Provenance: each value below was estimated by a machine-learned model emulating the named method, and none was calculated or measured. Some random noise has been added.

Modelling an interstitial chromium atom where TaC meets Si(001) (remark: an idealized interface) with ML-predicted DFT-r2SCAN, one finds that the segregation energy per atom (most stable interface position minus a position inside the semiconductor) is -2.7 eV.
For the segregation energy (best interface site versus semiconductor bulk, negative values favour pile-up) of YCu₂ on Ge(001) with the titanium interstitial at the interface (remark: an idealized interface), ML-predicted DFT-r2SCAN yields -2.6 eV.
At the ML-predicted DFT-r2SCAN level, the segregation energy (final minus initial energy as the dopant leaves the semiconductor interior for the best interface site) for carbon on a host lattice site located at the Si(110)/ErSi boundary (remark: an idealized interface) is -1.2 eV.
Within ML-predicted DFT-r2SCAN, the interface segregation energy for beryllium substituting for Ge at the HfGe/Ge(110) interface (remark: an idealized interface) comes to -0.7 eV.
Turning to a single carbon interstitial at the plane of contact between Mg and Si(111) (remark: an idealized interface), the ML-predicted DFT-r2SCAN segregation energy amounts to -2.2 eV.
